rhombohedral Ba4ZrS6 (R-3c), 300 K / ML-DFT-r2SCAN / off-diagonal contribution to lattice thermal conductivity in percent: 13.7
trigonal CsLaMnCl6 (P3m1), 300 K / ML-r²SCAN+U+rVV10 / off-diagonal contribution to lattice thermal conductivity in percent: 28.1
tetragonal ordered Mg0.6Hg0.4S (I-4m2), 300 K / ML-r²SCAN+rVV10 / off-diagonal contribution to lattice thermal conductivity in percent: 8.1
monoclinic LaFeO4 (P2_1/c), 300 K / ML-r²SCAN+U / off-diagonal contribution to lattice thermal conductivity in percent: 9.2
rhombohedral TlBS2 (R-3m), 300 K / ML-DFT-r2SCAN / off-diagonal contribution to lattice thermal conductivity in percent: 22.5
monoclinic BaBr2(SO4)4 (C2/m), 300 K / ML-DFT-r2SCAN / off-diagonal contribution to lattice thermal conductivity in percent: 34.6
monoclinic Sr2VN3 (C2/c), 300 K / ML-DFT-r2SCAN / off-diagonal contribution to lattice thermal conductivity in percent: 21.1
rhombohedral RbDyS2 (R-3m), 300 K / ML-r²SCAN+rVV10 / off-diagonal contribution to lattice thermal conductivity in percent: 1.5
monoclinic CaLaAgSe3 (P2_1/m), 300 K / ML-r²SCAN+rVV10 / off-diagonal contribution to lattice thermal conductivity in percent: 12.6
orthorhombic Mg2SnO4 (Pbam), 300 K / ML-DFT-r2SCAN / off-diagonal contribution to lattice thermal conductivity in percent: 4.7
monoclinic SrBiFeO4 (P2_1/m), 300 K / ML-r²SCAN+U / off-diagonal contribution to lattice thermal conductivity in percent: 13.4
orthorhombic ordered Ba0.75Sr0.25S (Cmmm), 300 K / ML-r²SCAN+rVV10 / off-diagonal contribution to lattice thermal conductivity in percent: 2.8
monoclinic Mn2(SO4)3 (C2/c), 300 K / ML-r²SCAN+U / off-diagonal contribution to lattice thermal conductivity in percent: 26.7
monoclinic CuNiF6 (P2_1/c), 300 K / ML-r²SCAN+U / off-diagonal contribution to lattice thermal conductivity in percent: 4.9
CoPO3F (P-1), at 300 K / ML-DFT-r2SCAN / off-diagonal contribution to lattice thermal conductivity in percent: 10.1
cubic LaNiBi (F-43m), 300 K / ML-DFT-r2SCAN / off-diagonal contribution to lattice thermal conductivity in percent: 2.8